Note: every value here is a machine-learned estimate of the named method's result; none was calculated or measured. Some random noise has been added.

For the Pd5In3/Si (111) heterointerface hosting an extra iron atom between lattice sites (remark: an idealized interface), the dopant segregation energy (best interface site relative to the semiconductor interior, negative if the interface is preferred) expected from estimated r2SCAN is about -1.5 eV.
The estimated HSE06 prediction for the defect-pair binding energy (all species neutral, positive for attraction) of a defect pair in MoSe2 monolayer with an adsorbed platinum atom next to an added aluminum atom on top of the layer is 2.4 eV.
Property: segregation energy; system: a single bismuth atom replacing Si sitting between the Y film and the Si (110) surface (remark: an idealized interface); estimated r2SCAN value: -1.73 eV.
According to estimated r2SCAN, the work of separation (relaxed separated slabs minus the joined interface, per unit area, with the impurity on its preferred side) for Y (0001) bonded to Ta2C (01-11) with chlorine at 4.3 atoms per nm² in between (remark: not checked against measurements) equals 2.1 J/m^2.
With estimated HSE06, the binding energy (neutral pair from neutral constituents, isolated defects minus complex) for the Sc interstitial neighboring the B self-interstitial in h-BN (No. 194) is 3.5 eV.
The binding energy (positive = bound) for neutral defects for an Y$_\text{Si}$-Zn$_\text{Si}$ pair in zinc-blende Si$_{0.5}$Ge$_{0.5}$ (an ordered alloy), according to estimated HSE06, is 0.5 eV.
Going by estimated r2SCAN, the relaxed separation work (lower of the values for leaving the impurity on the film or on the substrate) for a film of Os (0001) on Nb2O5 (110) with nitrogen at a coverage of 0.58 ML at the interface (remark: not checked against measurements) should be 0.33 J/m^2.
The estimated HSE06 functional places the pair binding energy (positive if bound) for neutral pair from neutral constituents for a defect pair of a Zr interstitial and In at a substitutional site in Ge at 1.7 eV.
The table lists the estimated r2SCAN dopant segregation energy for an interstitial vanadium atom at the buried interface of HfGe-covered Si (100) (remark: an idealized interface) as -1.4 eV.
In this work, the segregation energy (negative when the best interface site is more stable than a site inside the semiconductor) for tantalum at an interstitial site at the interface of Si (100) with an overlayer of HfN (remark: an idealized interface) at the estimated r2SCAN level is about -2.4 eV.
For a system consisting of a film of TiAl (101) on CaZrO3 (001) with 13.0 boron atoms per square nanometre at the interface (remark: this method failed a lab check: a work of adhesion's change between two substrates), the estimated r2SCAN+rVV10 separation energy per unit area (after relaxation, impurity kept on the side that minimizes the energy) is 1.88 J/m^2.
As for Sr on Ge's site next to interstitial Nb in diamond-cubic Ge (Fd-3m), the binding energy (neutral pair from neutral constituents, positive if bound) with estimated HSE06 comes out at about 2.5 eV.
What does estimated r2SCAN give for the relaxed film-substrate work of separation of MoB2 (10-14) coated with Sn (100), with magnesium at an areal density of 13.9 nm^-2 at the boundary (remark: not checked against measurements)? 1.3 J/m^2.
